Machine-learning estimates, not calculations

| Compound | Space group | Case | Method | Remark | Result |
|---|---|---|---|---|---|
| baddeleyite (ZrO2) | - | Ba atom occupying a Zr lattice site adjacent to the Co interstitial | estimated hybrid DFT (HSE06) | - | Eb (Ba_Zr⁰ + Co_i⁺³ → (Ba_Zr-Co_i)⁺³, energy released on pairing) 0.42 eV |
| wurtzite AlN | - | Mg atom occupying an Al lattice site adjacent to a Sn atom occupying an Al lattice site | estimated hybrid DFT (HSE06) | - | Eb (Mg_Al⁰ + Sn_Al⁺¹ → (Mg_Al-Sn_Al)⁺¹, energy released on pairing) 0.11 eV |
| wurtzite GaN | P6_3mc | N self-interstitial adjacent to the O interstitial | ML-estimated hybrid DFT (HSE06) | - | Eb (neutral pair from neutral constituents, energy released on pairing) 1.19 eV |
| 2H-WSe2 | P63/mmc | vacancy of W next to interstitial Mn | surrogate hybrid DFT (HSE06) | - | Eb (Vac_W⁻² + Mn_i⁺¹ → (Vac_W-Mn_i)⁻¹, energy released on pairing) 3.21 eV |
| ordered Hf0.5Zr0.5O2 | Pc | B atom occupying a Zr lattice site adjacent to a Ca atom occupying a Hf lattice site, an ordered alloy | surrogate hybrid DFT (HSE06) | - | Eb (neutral pair from neutral constituents, energy released on pairing) 1.48 eV |
| bixbyite In2O3 | - | La atom occupying an In lattice site adjacent to a N atom occupying an O lattice site | ML-predicted hybrid DFT (HSE06) | - | Eb (Fermi level at the conduction band minimum, energy released on pairing) -0.29 eV |
| zinc-blende ZnSe | - | B atom occupying a Zn lattice site adjacent to a Zn vacancy defect | ML-estimated hybrid DFT (HSE06) | - | Eb (neutral pair from neutral constituents, energy released on pairing) 2.53 eV |
| zinc-blende GaAs | - | C atom occupying an As lattice site adjacent to the vanadium interstitial | surrogate hybrid DFT (HSE06) | shallow levels aren't counted | (+1/0) thermodynamic transition level below the conduction band edge 0.59 eV |
| hexagonal La2O3 | - | Sr atom occupying a La lattice site adjacent to a Ta atom occupying a La lattice site | ML-estimated hybrid DFT (HSE06) | shallow levels aren't counted | (0/−1) thermodynamic transition level below the conduction band edge 0.76 eV |
| TaN | P-6m2 | Ag migration by the vacancy mechanism, WC-type, on N's site, paired with a vacancy of N | ML-DFT (r2SCAN) | - | migration barrier 4.81 eV |
| ZrSiO4 | I41/amd | K on Zr's site next to La on Zr's site | ML-estimated hybrid DFT (HSE06) | shallow levels aren't counted | (−1/−2) thermodynamic transition level above the valence band edge 1.02 eV |
| Al2O3 | R-3c | Au migration by the interstitial mechanism, corundum, charge +2 | ML-predicted DFT (r2SCAN) | - | migration barrier 1.96 eV |
| HfSiO4 | I4_1/amd | Ti atom occupying a Si lattice site adjacent to the C interstitial | ML-predicted hybrid DFT (HSE06) | - | Eb (Ti_Si⁰ + C_i⁻¹ → (Ti_Si-C_i)⁻¹, energy released on pairing) 1.07 eV |
| rhombohedral perovskite LaAlO3 | - | Li atom occupying a La lattice site adjacent to a Ti atom occupying a La lattice site | surrogate hybrid DFT (HSE06) | shallow levels aren't counted | (+2/+1) thermodynamic transition level below the conduction band edge 5.16 eV |
| wurtzite ZnO | P63mc | P on Zn's site next to S on O's site | ML-predicted hybrid DFT (HSE06) | - | Eb (Fermi level at the conduction band minimum, energy released on pairing) 0.29 eV |
| anatase TiO2 | - | interstitial H diffusion, q = -1 | ML-predicted hybrid DFT (HSE06) | - | migration barrier 0.73 eV |